Values estimated by a neural network

Compound & Functional & Remark & Index of refraction at 633 nm \\
\hline
Si$_{0.57}$K$_{0.25}$Na$_{0.18}$O$_{1.355}$ glass & ML-r²SCAN with HSE06's shift & a learned potential made the glass; this method failed a lab check & 1.484 \\
In$_{0.69}$Te$_{0.18}$W$_{0.13}$O$_{1.785}$ glass & ML-r²SCAN with HSE06's shift & a learned potential made the glass; this method failed a lab check & 2.100 \\
LaHfO$_{x}$N$_{y}$ glass (La:Hf = 72:28, O:N = 70:30) & ML-r²SCAN with HSE06's shift & a learned potential made the glass; this method failed a lab check & 2.288 \\
Si$_{0.41}$Ba$_{0.23}$Al$_{0.2}$Zr$_{0.16}$O$_{1.67}$ glass & ML-r²SCAN with HSE06's shift & a learned potential made the glass; this method failed a lab check & 1.691 \\